Estimated by a model fitted to DFT

| compound | method | remark | work of separation [J/m²] |
|---|---|---|---|
| Ru(10-11) (P63/mmc) on Pd2Si(10-10) (P-62m) | ML-predicted r²SCAN+rVV10 | - | 4.26 |
| LiPd(10-10) (P-6m2) on CoS2(100) (Pa-3) | ML-predicted r²SCAN+rVV10 | - | 1.99 |
| FeAs2(010) (Pnnm) on La2Hf2O7(110) (Fd-3m) | ML-predicted r²SCAN+rVV10 | - | 0.49 |
| PtGe2(010) (Pnnm) on PdAs2(100) (Pa-3) | ML-predicted r²SCAN+rVV10 | - | 1.86 |
| GeAsSe(001) (Pnna) on ZnGa2S4(100) (I-4) | ML-predicted r²SCAN+rVV10 | - | 0.23 |
| Zr3AlN(010) (Cmcm) on LaAlO3(11-20) (R-3c) | ML-predicted r²SCAN+rVV10 | this method failed a lab check: work of separation | 2.31 |
| P4/nmm LaCuOSe(102) on P-43m Cu3TaTe4(110) | ML-predicted r²SCAN+rVV10 | - | 0.58 |
| BaTe2(112) (I4/mcm) on Ca4Bi2O(001) (I4/mmm) | ML-predicted r²SCAN+rVV10 | - | 0.49 |
| DyH2(111) (Fm-3m) on Ba3P4(010) (Fdd2) | ML-predicted r²SCAN+rVV10 | this method failed a lab check: work of separation | 0.92 |
| Hf3AlN(001) (Cmcm) on Cu2GeTe3(121) (Imm2) | ML-predicted r²SCAN+rVV10 | - | 2.3 |
| InGaZnO4(11-20) (R3m) on GeTe(111) (Fm-3m) | ML-predicted r²SCAN+rVV10 | - | 0.86 |
| Sr(001) on a B-terminated rhenium diboride-type ReB2(0001) substrate | ML-predicted r²SCAN+rVV10 | this method has passed no lab check, and failed one on pairs that react | 2.2 |